ML estimates for known or invented materials:

According to ML-r2SCAN+rVV10 with HSE06 band edges, monolayer arsenene on Sn(100) (remark: this method failed a lab check) has an electron barrier of 0.70 eV.
According to ML-r2SCAN+rVV10 with HSE06 band edges, the Sc (10-10)–1L SnSe interface (remark: this method failed a lab check) has an electron barrier of 0.60 eV.
According to ML-r2SCAN+rVV10 with HSE06 band edges, monolayer SnSe on Sn(100) (remark: this method failed a lab check) has an electron barrier of 0.72 eV.
At the ML-r2SCAN+rVV10 with HSE06 band edges level, the Rh (111)–1L MoSSe (S side down) interface (remark: this method failed a lab check) shows an electron barrier of 0.74 eV.
At the ML-r2SCAN+rVV10 with HSE06 band edges level, the Tl (0001)–1L ZrS2 interface (remark: this method failed a lab check) shows an electron barrier of 0.28 eV.
At the ML-r2SCAN+rVV10 with HSE06 band edges level, the NbN (100)–1L InSe interface (remark: this method failed a lab check) shows an electron barrier of 0.27 eV.
According to ML-r2SCAN+rVV10 with HSE06 band edges, the As (01-12)–1L WS2 interface (remark: this method failed a lab check) has an electron barrier of 0.65 eV.
At the ML-r2SCAN+rVV10 with HSE06 band edges level, monolayer PtSe2 on Os(10-10) (remark: this method failed a lab check) shows an electron barrier of 1.30 eV.
According to ML-r2SCAN+rVV10 with HSE06 band edges, the Fe (110)–1L MoSSe (Se side down) interface (remark: this method failed a lab check) has an electron barrier of 0.91 eV.
At the ML-r2SCAN+rVV10 with HSE06 band edges level, the WSi2 (110)–1L MoS2 interface (remark: this method failed a lab check) shows an electron barrier of 0.50 eV.
At the ML-r2SCAN+rVV10 with HSE06 band edges level, the NbSe2–1L WSSe (Se side down) interface (remark: this method failed a lab check) shows an electron barrier of 1.97 eV.
According to ML-r2SCAN+rVV10 with HSE06 band edges, the NbSe2–1L MoTe2 interface (remark: this method failed a lab check) has an electron barrier of 1.37 eV.
According to ML-r2SCAN+rVV10 with HSE06 band edges, the RhTe2–1L MoSSe (S side down) interface (remark: this method failed a lab check) has an electron barrier of 0.59 eV.
At the ML-r2SCAN+rVV10 with HSE06 band edges level, the As (01-12)–1L ZrS2 interface (remark: this method failed a lab check) shows an electron barrier of 0.27 eV.
According to ML-r2SCAN+rVV10 with HSE06 band edges, monolayer GaSe on Ni(100) (remark: this method failed a lab check) has an electron barrier of 0.94 eV.
According to ML-r2SCAN+rVV10 with HSE06 band edges, monolayer MoSSe (S side down) on Pb(100) (remark: this method failed a lab check) has an electron barrier of 0.27 eV.
At the ML-r2SCAN+rVV10 with HSE06 band edges level, monolayer antimonene on TaC(100) (remark: this method failed a lab check) shows an electron barrier of 0.45 eV.
According to ML-r2SCAN+rVV10 with HSE06 band edges, the graphite–1L BiOBr interface (remark: this method failed a lab check) has an electron barrier of -0.17 eV.
At the ML-r2SCAN+rVV10 with HSE06 band edges level, the AuAl2 (111)–1L HfSe2 interface (remark: this method failed a lab check) shows an electron barrier of 0.21 eV.
According to ML-r2SCAN+rVV10 with HSE06 band edges, the HfN (100)–1L PbI2 interface (remark: this method failed a lab check) has an electron barrier of 0.51 eV.
According to ML-r2SCAN+rVV10 with HSE06 band edges, the ZrC (100)–1L PbI2 interface (remark: this method failed a lab check) has an electron barrier of -0.33 eV.
According to ML-r2SCAN+rVV10 with HSE06 band edges, monolayer GeSe on Ag(110) (remark: this method failed a lab check) has an electron barrier of 0.74 eV.
According to ML-r2SCAN+rVV10 with HSE06 band edges, monolayer BiOBr on As(0001) (remark: this method failed a lab check) has an electron barrier of -0.14 eV.
According to ML-r2SCAN+rVV10 with HSE06 band edges, the Fe (100)–1L GaS interface (remark: this method failed a lab check) has an electron barrier of 0.83 eV.